Machine-learning estimates, not calculations

ML-r²SCAN+rVV10 run on HfMo2(100)/Fe(110) interface finished: work of separation = 4.44 J/m²
ML-r²SCAN+rVV10 run on KTaO3(100)/cubic ZnS(110) interface finished: work of separation = 0.4 J/m²
ML-r²SCAN+rVV10 run on CaAg(001)/Li(100) interface finished: work of separation = 1.19 J/m²
ML-r²SCAN+rVV10 run on P-3m1 SiTe2(0001) on P63/mcm Hf5Ge3(10-11) finished: work of separation = 2.39 J/m²
ML-r²SCAN+rVV10 run on MnBi(10-10)/TbTe(100) interface finished: work of separation = 0.85 J/m²
ML-r²SCAN+rVV10 run on Mo2GaC(10-12)/BAsO4(100) interface (remark: this method failed a lab check: work of separation) finished: work of separation = 1.3 J/m²
ML-r²SCAN+rVV10 run on SrAg5(0001)/BaAg5(0001) interface finished: work of separation = 2.08 J/m²
ML-r²SCAN+rVV10 run on P63/mmc Ti2AlN(0001) on P21/c Sr2B2O5(100) (remark: this method failed a lab check: work of separation) finished: work of separation = 1.04 J/m²
ML-r²SCAN+rVV10 run on WC(10-11)/KLaS2(10-11) interface (remark: this method failed a lab check: work of separation) finished: work of separation = 1.17 J/m²
ML-r²SCAN+rVV10 run on ZrW2(100)/NdHg(100) interface finished: work of separation = 3.67 J/m²
ML-r²SCAN+rVV10 run on V6C5(0001)/TaB2(10-11) interface finished: work of separation = 4.37 J/m²
ML-r²SCAN+rVV10 run on Zr3Si(100)/NaMgF3(010) interface (remark: this method failed a lab check: work of separation) finished: work of separation = 1.2 J/m²
ML-r²SCAN+rVV10 run on Pd(001) coating on Ti2N(111) (anti-rutile type) (remark: this method has passed no lab check, and failed one on pairs that react) finished: work of separation = 4.03 J/m²
ML-r²SCAN+rVV10 run on V3Sn(100)/LaB6(111) interface finished: work of separation = 2.65 J/m²
ML-r²SCAN+rVV10 run on RuSi(100)/cubic BN(110) interface finished: work of separation = 1.36 J/m²
ML-r²SCAN+rVV10 run on AuSn(10-10)/AlP(100) interface (remark: this method failed a lab check: work of separation) finished: work of separation = 1.54 J/m²
ML-r²SCAN+rVV10 run on PtIn2(110)/Ti3Ge(101) interface finished: work of separation = 2.6 J/m²
ML-r²SCAN+rVV10 run on Pm-3m ScPd3(111) on P212121 Rb2S5(001) (remark: this method failed a lab check: work of separation) finished: work of separation = 1.54 J/m²
ML-r²SCAN+rVV10 run on LaRh2(111)/hexagonal Co(0001) interface finished: work of separation = 2.83 J/m²
ML-r²SCAN+rVV10 run on Li2Se(111)/CaAgAs(10-10) interface finished: work of separation = 0.94 J/m²
ML-r²SCAN+rVV10 run on P-6m2 WC(10-11) on P4/nmm PrSF(001) (remark: this method failed a lab check: work of separation) finished: work of separation = 2.03 J/m²
ML-r²SCAN+rVV10 run on Pm-3n Nb3Au(111) on P63mc ZnS(0001)A (remark: this method failed a lab check: work of separation) finished: work of separation = 2.63 J/m²
ML-r²SCAN+rVV10 run on NiAl(110) on YSi(111) (CrB structure) (remark: this method has passed no lab check, and failed one on pairs that react) finished: work of separation = 2.25 J/m²
ML-r²SCAN+rVV10 run on Fm-3m Pt(110) on P-6m2 NbN(10-11) finished: work of separation = 4.82 J/m²
ML-r²SCAN+rVV10 run on KLaO2(10-14)/KCl(110) interface finished: work of separation = 0.38 J/m²
ML-r²SCAN+rVV10 run on α-W(110)/V5Si3(100) interface finished: work of separation = 5.05 J/m²
ML-r²SCAN+rVV10 run on monoclinic MoO2(10-1)/WC(10-10) interface finished: work of separation = 1.76 J/m²
ML-r²SCAN+rVV10 run on Tl(0001) coating on Ca-terminated CaZrO3(010) (orthorhombic perovskite type) (remark: this method failed a lab check: a work of adhesion's change between two substrates) finished: work of separation = 0.57 J/m²
ML-r²SCAN+rVV10 run on Pm-3m YPd3(111) on P63/mmc Co(0001) finished: work of separation = 3.11 J/m²
ML-r²SCAN+rVV10 run on Pnma GdAlO3(100) on Cmc21 K2Se3(100) finished: work of separation = 0.75 J/m²
ML-r²SCAN+rVV10 run on NbAu2(11-20)/Ca4As2O(101) interface (remark: this method failed a lab check: work of separation) finished: work of separation = 1.78 J/m²
ML-r²SCAN+rVV10 run on Pnma Ir3Si4(100) on Fm-3m Fe3Al(100) finished: work of separation = 4.24 J/m²